# Approximate values from a learned model (not calculations)

We ran an ML model of the study of a defect (r²SCAN, against HSE06's band edges) on a Cu interstitial defect in zinc oxide (Fm-3m) (remark: further charges may be stable) and found that its ΔHf of the defect at EF = E_VBM + Eg/2 in its most favorable growth limit is 2.89 eV.

We ran ML-r²SCAN on amorphous Ti81Hf19 alloy (remark: a learned potential made the glass; the modulus is about 15% above a fully relaxed glass's) and found that its Young's modulus E is 84 GPa.

When a Hf vacancy in Zr3HfO8 (P1) is calculated with ML-r²SCAN with HSE06 band edges (remark: further charges may be stable), the (+1/0) level relative to the valence band maximum is 1.07 eV.

We ran ML-r²SCAN+U on Ti2ZnNa2O6 (C2/m) and found that its formation enthalpy is -2.69 eV/atom.